Estimates, from a fitted model

compound | ML-estimated enthalpy of formation [eV per atom]
HfNb = -0.07
V3B2N = -1.0
Cs3Al3BH15 = -0.30
Zn3Ge = 0.00
Y7Si3 (P63mc) = -0.66
Li3Na(MoO4)2 (P-3m1) = -2.2
CuH2 (C2/m) = 0.13
ClSiTe4 = -0.27
Nd2Cr2O2 = -2.0
SrLaSiClO4 = -3.4
NBr3 = 0.20
CoNiGaTe4 = -0.30
RbNd2NbO6 (No. 12) = -3.3
LuClS = -2.4
Ca6Cs9O19Pr3Si2 = -2.8
Sn3Bi2Br12 = -0.75
SiB2 (Fd-3m) = -0.10
AgP3O8 = -2.1
MgH4I2O2 = -1.2
Al16.42Si3.21Ge0.79 = -0.05
NdIr4 = -0.40
TlNi = 0.05
Ce0.11La0.89H1.9 = -0.70
Zn4Ir6S13 = -0.62